Neural-network predictions for possibly hypothetical materials (not first-principles results).

The (101) facet of orthorhombic K2TlRu2F10 in #47 was studied in ML-r2SCAN meta-GGA, where its VBM depth below vacuum equals 4.9 eV. the Sr2SnS4 (100) [Ama2]/cesium lead bromide (110) [Pm-3m] heterojunction, lattice match 2 was studied in ML-r²SCAN+rVV10 with HSE06 band edges, where its valence band offset ΔE_v (positive if lower in CsPbBr3) equals -1.3 eV. SrMg2N2 (10-11) [P-3m1]/scandium oxide (100) [Ia-3] was studied in ML-r²SCAN+rVV10 (remark: this method failed a lab check), where its ideal work of separation equals 1.7 J/m². The (10-2) facet of monoclinic Zn2NiO3 in #12 (from the bulk band edges) was studied in ML-r²SCAN+U, where its VBM depth below vacuum equals 5.3 eV. Within ML-r²SCAN+U, monoclinic Cs2LiNiF6 in #12 is found to have an effective hole mass of 12 m₀. The (110) surface of YZrAl in I4/mmm was studied in ML-r2SCAN meta-GGA, where its work function φ equals 3.6 eV. Within ML-r²SCAN+rVV10 with HSE06 band edges, R-3m Bi2Te2S(0001) on Immm CsO(010) is found to have a valence band offset ΔE_v (positive if lower in CsO) of -0.4 eV. Within ML-r2SCAN meta-GGA, the (100) facet of tetragonal Sc3As in #86 is found to have an oxygen adsorption energy calculated with the r²SCAN functional of -3.9 eV. Within ML-r2SCAN meta-GGA, the (100) surface of Mn5Al7 in I4mm is found to have a γ_surf of 1.4 J/m². Within ML-r2SCAN meta-GGA, monoclinic Sr2BiVO6 in #12 is found to have a shear modulus G of 29 GPa. Within ML-r²SCAN+rVV10 with HSE06 band edges, the interface between nickel (001) and corundum-type gallium oxide (0001) is found to have an electron injection barrier of 1.6 eV. the interface between cobalt aluminide (110) and Ru-terminated ruthenium monosilicide (111) was studied in ML-r²SCAN+rVV10 (remark: this method failed a lab check), where its ideal work of separation equals 3.5 J/m². GaO3 in Cmcm was studied in ML-DFT (PBEsol), where its shear modulus G equals 48 GPa. Within ML-r2SCAN meta-GGA, Va_{Zn}^{0} in cubic ScZn2Cd in #225 (Zn-rich regime) is found to have a formation enthalpy of 0.6 eV. Within ML-r²SCAN+rVV10, a-Si0.83Zn0.17O1.83 (remark: a learned potential made the glass) is found to have a modulus of elasticity of 61 GPa. The (001) facet of tetragonal Fe3PdPt12 in #123 was studied in ML-r2SCAN meta-GGA, where its work function φ equals 5.0 eV.